Surrogate-model predictions (not first-principles results):

We ran ML-r2SCAN meta-GGA on yttrium dichloride [I4/mmm] and found that its predicted band gap is 0.03 eV. When PtBa2Ge6 [P-3m1] is calculated with ML-r2SCAN meta-GGA, the energy of formation is -0.50 eV/atom. When samarium on the praseodymium site in SmPrS3 [Pnma] is calculated with ML-DD-RSH-CAM (remark: further charges may be stable; 4f levels left out), the transition level above valence band (+1/0) is 0.01 eV. When the (11-21) face of Ru12Hf2Si7 [P-6] is calculated with ML-r2SCAN meta-GGA, the adsorption energy of N by r2SCAN is -1.35 eV. We ran ML-r2SCAN meta-GGA on the amorphous SiO2/HfO2 interface modified by an oxide layer of 75 at.% Cs and 25 at.% Y on a cation basis (remark: a learned potential made the glass; this method failed a lab check; the HfO2 is largely crystalline) and found that its threshold shift is -1.790 V. When the (310) face of Al4N5 [I4/m] is calculated with an ML model of the study of adsorption in HSE06+D4 (starting from r²SCAN's structures), the adsorption energy of CO by HSE06+D4 is -1.73 eV. When amorphous silicon aluminum boron oxynitride (Al/(Si+Al+B) = 0.34, B/(Si+Al+B) = 0.23, N/(N+O) = 0.23) is calculated with ML-r²SCAN+rVV10 (remark: a learned potential made the glass), the Young's modulus is 107 GPa. When a-Se0.46Ge0.25Sb0.15Sn0.14 is calculated with ML-r2SCAN meta-GGA (remark: a learned potential made the glass), the static dielectric constant is 29.7. We ran ML-r²SCAN on a learned potential's paths on silicon diffusing interstitially in antifluorite magnesium silicide (path: the easiest) and found that its migration barrier is 1.21 eV. We ran ML-r²SCAN with HSE06's shift on amorphous W48La45Ba7 oxide (remark: a learned potential made the glass; this method failed a lab check) and found that its predicted Tauc gap is 4.50 eV. We ran ML-r2SCAN meta-GGA on Ca5SrGe3B [P-62m] and found that its plasma frequency is 1.72 eV. When the (001) face of Sn2TeS [P2_1/m] is calculated with ML-r²SCAN+rVV10, the surface energy is 0.24 J/m2. We ran ML-r²SCAN+rVV10 on Rh(111) on YTaO4(010) (M′-fergusonite structure) (remark: this method failed a lab check) and found that its work of separation is 0.92 J/m². We ran ML-r2SCAN meta-GGA on Ti2C on 6H-SiC(000-1) and found that its interface energy is 0.75 J/m². When Hg3PbF8 [Pm-3m] is calculated with ML-r2SCAN meta-GGA (remark: without LO-TO splitting), the top optical phonon is 366 cm-1. When InAs(110) covered by TaNi2 is calculated with ML-r2SCAN meta-GGA, the interface energy is 1.00 J/m². When Y(0001)/N-terminated antiperovskite-type Ti3AlN(001) is calculated with ML-r²SCAN+rVV10 (remark: this method failed a lab check), the work of separation is 2.52 J/m². We ran ML-r2SCAN meta-GGA on a-Zr0.43Hf0.31B0.14Zn0.12O1.81 (remark: a learned potential made the glass) and found that its static dielectric constant is 18.9. When a neutral manganese vacancy defect in Ni3MnNb2 [P6_3/mmc] (under manganese-rich conditions) is calculated with ML-r2SCAN meta-GGA, the defect formation energy is 2.34 eV. When monolayer HfS2 on Cu(111) is calculated with ML-r²SCAN+rVV10 with HSE06 band edges (remark: this method failed a lab check), the electron barrier is 0.25 eV. We ran an ML model of a dielectric-dependent hybrid + SOC on the β-In0.25Ga1.75O3/β-Al1.5Ga0.5O3 heterojunction, (010) orientation, at the in-plane lattice constant of β-Ga2O3 (remark: this method failed a lab check) and found that its electron barrier from the first layer into the second is 1.69 eV. We ran ML-HSE06 on a learned potential's paths on v_Ba migration in barium digermanate [Pnma] (ion charge: 2, path: the easiest) and found that its migration barrier is 1.34 eV. We ran ML-r²SCAN+rVV10 on R-3m Sb2Te3(0001) on Fm-3m Cs2PtCl6(100) (remark: this method failed a lab check) and found that its work of separation is 0.14 J/m². We ran ML-r²SCAN+rVV10 on paired Cr-on-Cu and Cu-on-Cr antisites in CuCr2SnSe6 [P-3m1] (charge: 0) and found that its energy to exchange two nearby atoms is 0.42 eV.